Estimates, from a fitted model

For each compound: ML-estimated coefficient of thermal expansion [10⁻⁶/K]; ML-estimated Debye temperature [kelvins]; ML-estimated bulk modulus B [GPa]; ML-estimated shear modulus [gigapascals]; ML-estimated atomic volume [Å³]
Ca$_2$MgGe$_2$O$_7$ = 9 375 90 24.2 13.57
NiH$_6$C$_4$N$_3$ = 24 354 17.5 12.6 9.85
Zr$_{0.25}$Sb$_{0.75}$B$_{1.92}$ = 7.4 468 111 85 12.75
LaAl$_{13}$ = 17 439 77 41.0 18.50
hexagonal K$_{0.99}$Na$_{0.01}$VGeO$_4$ [P6$_3$] = 12 403 69 34.0 14.51
Sn$_2$AgP = 16 214 62 26.3 22.7
LuAs5O14 = 9 372 64 35.8 13.39
Ca$_3$ZrS$_3$O$_{14}$ = 10 440 66 31.5 12.89
Hf$_3$SiC$_2$ = 7.7 461 197 134 14.26
B2FO4Y = 9 611 133 69 10.05
CsLiGaCuF$_7$ = 20 292 36.0 21.1 14.01
Be3Cu2As10 = 9 367 79 48.3 18.63
SnPtO = 9 304 181 67 15.75
LaInS$_3$ = 13 277 72 30.0 22.9
MgAg$_{0.9025}$Pd$_{0.0475}$Sb = 20 222 55 23.5 22.4
Ga13Y = 18 280 68 32.9 18.60
AuClS = 27 130 20.1 8.1 24.2
FeAu2 [I4/mmm] = 17 211 151 40.6 15.62
Li4SeS5 = 25 314 28.8 16.2 18.50
CsGaGeO$_4$ = 12 290 44.9 23.1 17.70
KLu(TeO$_4$)$_2$ = 11 332 86 40.7 13.79
Fe$_2$SO$_6$ = 9 484 93 48.4 11.39
Pr$_{12}$Si$_2$I$_6$O$_{19}$ = 14 275 77 35.4 19.49
Fe$_{0.92}$Mn$_{0.08}$ = 12 445 148 79 12.00
Ca3InBSbAs3 = 13 250 46.8 26.3 25.0
MnWS$_4$ = 12 226 40.4 22.8 20.4
Eu$_3$Cr$_2$(SiO$_4$)$_3$ = 6.6 526 147 79 11.73
Gd$_2$P$_3$N$_4$Cl$_9$ = 19 210 23.6 11.3 23.4
P$_{0.04}$As$_{0.96}$S = 31 172 11.1 7.5 25.5
CsLuO$_2$ = 13 290 90 47.4 17.72
Rb4IrO4 = 25 193 33.0 13.7 21.2
Mn$_{0.16}$Fe$_{1.84}$C$_{0.159}$N$_{0.721}$ = 15 451 187 78 10.04